Approximate values: calculated results with some random noise added.

Applied to a substitutional boron dopant at the amorphous-Ti0.50Si0.50-on-Si contact (wide sample 6, atomic layer 1, Si site 5, neighbouring atoms: 1 Ti and 4 Si), approximate r2SCAN (VASP, relaxed) gives the electron barrier height shift as about 0.0 eV.
Result for Cr diffusing interstitially in hexagonal La2O3 (P-3m1, #164, 3+ charge state, unpaired electrons: 3) (remark: The lowest form's or the saddle's largest moves, in the smaller cell and then in HSE06, add up to over 0.8 Å, so HSE06's value is less sure), approximate DFT (r2SCAN) level, 3D migration energy Em (upper bound): about 2.84 eV.
Our approximate hybrid DFT (HSE06) estimate of the metastable (5+/4+) thermodynamic transition level above the valence band edge for a Si(Al)-C(O) pair in sapphire (Al2O3) (remark: C_O–Si_Al(+5) has rearranged away from the named sites; C_O–Si_Al(+5) may not be converged; the host may rearrange around C_O–Si_Al(+5)) is about 2.12 eV.
The approximate DFT (r2SCAN) functional places the GB segregation free energy for Ir in Al at 850 K at -0.6 eV.
The value we adopt for the approximate hybrid DFT (HSE06) complex binding energy (energy released on pairing) for p-type limit, EF = Ev of vanadium (V, which isn't a vacancy) on Si's site next to a vacancy of C in 4H-SiC (P63mc) is -0.3 eV.
The Em along [0 0 1] for W diffusing interstitially in rutile GeO2 (P42/mnm, #136, 3+ charge state, unpaired electrons: 1), according to approximate hybrid DFT (HSE06), is about 2.5 eV.
Note on I4/mmm Y2BiO2(101) on P2/c GdTaO4(001) (remark: this method failed a lab check: a barrier's change between two metals on one substrate; 4f levels left out): n-SBH with approximate r2SCAN+rVV10 with HSE06 band edges is about 0.48 eV.
We consider In0.75Ga0.25As0.8125Sb0.1875/InAs0.9375Sb0.0625 on GaSb(110), for which the approximate HSE06 with spin–orbit coupling CBM of InAs0.9375Sb0.0625 relative to In0.75Ga0.25As0.8125Sb0.1875 is -0.11 eV.
The approximate r2SCAN with HSE06 band edges functional places the p-SBH for RhSi on CdTe(110) (remark: this method failed a lab check: a barrier's change between two contacts on one III–V crystal; this method failed a lab check: a barrier's change between two nitrides or other such compounds on Si or Ge) at 1.09 eV.
In the approximate r2SCAN+rVV10 with HSE06 band edges description of GeBi2Te4/PtS2 bilayer, the CBM of GeBi2Te4 relative to PtS2 is -0.63 eV.
For reference, the approximate r2SCAN+rVV10 with HSE06 band edges CBM of PtTeSe relative to WTeSe for PtTeSe/WTeSe bilayer is about -1.1 eV.
For reference, the approximate DFT (r2SCAN) (2+/+) thermodynamic transition level above the valence band edge for a Sc(Hf)-Mg(Hf) pair in ordered Hf0.5Zr0.5O2 (Pc, #7, ordered mixed crystal) (remark: the host may rearrange around Mg_Hf–Sc_Hf(+2); the host may rearrange around Mg_Hf–Sc_Hf(+1)) is -0.9 eV.
The table lists the approximate r2SCAN+rVV10 interfacial work of separation for P4mm PbTiO3(100) on F-43m CuI(110) as about 0.16 J m⁻².
